ML-r²SCAN predicts that Ti₂InGaO₇ in #129 has an effective mass of electrons of 1.2 mₑ.

ML-r²SCAN gives Cd2AuAlS4 in I-42m an effective mass of electrons of 0.18 mₑ.

an ML model of a learned potential gives amorphous Ge17Ga28As9S36Se10 a mass density of 3.9 g/cm3.

ML-r²SCAN gives amorphous lanthanum lutetium oxynitride (La₀.₅Lu₀.₅O₀.₅₁₆N₀.₆₅₆) (remark: a learned potential made the glass) a low-frequency dielectric constant of 23.